Predictions of a model fitted to DFT:

ML-HSE06 hybrid DFT run on AuSnGeHf (R3m) finished: estimated band-gap energy = 0.00 eV